## trigonal KMg₂ScS₄ (No. 164), potassium vacancy (V(K))
ML-r2SCAN with HSE06 band edges results
remark: further charges may be stable
transition level ε(-1/0) measured from the VBM: 0.37 eV

## interface of β-(Al₀.₆₂₅Ga₀.₃₇₅)₂O₃ with β-(Al₀.₇₅Ga₀.₂₅)₂O₃, (010) orientation, at the in-plane lattice constant of β-Al₀.₅Ga₁.₅O₃
an ML model of a dielectric-dependent hybrid + spin-orbit coupling results
remark: this method failed a lab check
conduction band offset Ec(β-Al₁.₅Ga₀.₅O₃) − Ec(β-Al₁.₂₅Ga₀.₇₅O₃): 0.18 eV